1. Fm-3m Ag(111) on P21/c Pb2O3(10-2): ML-r2SCAN+rVV10 with HSE06 band edges (remark: this method failed a lab check) electron barrier 0.39 eV
2. NbIr (100) [P4/mmm]/AcBr3 (11-20) [P63/m] Schottky contact: ML-r2SCAN+rVV10 with HSE06 band edges (remark: this method failed a lab check) electron barrier 1.30 eV